Estimates for ideal, clean interfaces

{"formula": "TbZn(100) [Pm3̄m]/NiSi(001) [Pnma]", "xc": "ML-r2SCAN+rVV10", "work of separation per unit area [J m-2]": 3.49}
{"formula": "Pm-3m FeCo(110) on Pm-3m CoAl(110)", "xc": "ML-r2SCAN+rVV10", "work of separation per unit area [J m-2]": 5.09}
{"formula": "R-3 Mo3Te4(01-12) on F-43m CdS(110)", "xc": "ML-r2SCAN+rVV10", "remark": "this method failed a lab check: work of separation", "work of separation per unit area [J m-2]": 0.37}
{"formula": "Pm-3m CoAl(110) on Pm-3m YPt3(110)", "xc": "ML-r2SCAN+rVV10", "work of separation per unit area [J m-2]": 4.7}
{"formula": "WC(101̄0) [P6̄m2]/Ti₂N(210) [P4₂/mnm]", "xc": "ML-r2SCAN+rVV10", "work of separation per unit area [J m-2]": 5.21}
{"formula": "Cmcm ZrGe2(010) on Cm AlGa3N4(010) [wurtzite (11-20)]", "xc": "ML-r2SCAN+rVV10", "remark": "this method failed a lab check: work of separation", "work of separation per unit area [J m-2]": 2.77}
{"formula": "BeS(111)A [F4̄3m]/Tl₂O(0001) [R3̄m]", "xc": "ML-r2SCAN+rVV10", "work of separation per unit area [J m-2]": 0.47}
{"formula": "ZrTe₅(010) [Cmcm]/Co₂MnSi(111) [Fm3̄m]", "xc": "ML-r2SCAN+rVV10", "work of separation per unit area [J m-2]": 1.84}
{"formula": "ScB₁₂(111) [Fm3̄m]/Ti₂C(111) [Fd3̄m]", "xc": "ML-r2SCAN+rVV10", "work of separation per unit area [J m-2]": 8.55}
{"formula": "Cr₃C(010) [Pnma]/CuAu(110) [P4/mmm]", "xc": "ML-r2SCAN+rVV10", "work of separation per unit area [J m-2]": 4.1}
{"formula": "Co₂MnAl(100) [Fm3̄m]/LaRu₂(111) [Fd3̄m]", "xc": "ML-r2SCAN+rVV10", "work of separation per unit area [J m-2]": 3.21}
{"formula": "Pb(111) [Fm3̄m]/PtSi(100) [Pnma]", "xc": "ML-r2SCAN+rVV10", "work of separation per unit area [J m-2]": 1.91}
{"formula": "CuAu₃(100) [Pm3̄m]/Pt₂Si(101) [I4/mmm]", "xc": "ML-r2SCAN+rVV10", "work of separation per unit area [J m-2]": 2.72}
{"formula": "Pt₆Si₅(001) [P2₁/m]/PdCoO₂(011̄2) [R3̄m]", "xc": "ML-r2SCAN+rVV10", "work of separation per unit area [J m-2]": 2.81}
{"formula": "PdGe(011) [Pnma]/YPO₄(100) [I4₁/amd]", "xc": "ML-r2SCAN+rVV10", "remark": "this method failed a lab check: work of separation", "work of separation per unit area [J m-2]": 0.49}
{"formula": "GaSb(111)B [F4̄3m]/Sb₂TeSe₂(0001) [R3m]", "xc": "ML-r2SCAN+rVV10", "work of separation per unit area [J m-2]": 0.24}
{"formula": "Fm-3m Cu(111) on Fm-3m K2S(111)", "xc": "ML-r2SCAN+rVV10", "remark": "this method failed a lab check: work of separation", "work of separation per unit area [J m-2]": 0.41}
{"formula": "CuAu₃(110) [Pm3̄m]/Na₂PtO₂(001) [Immm]", "xc": "ML-r2SCAN+rVV10", "remark": "this method failed a lab check: work of separation", "work of separation per unit area [J m-2]": 0.85}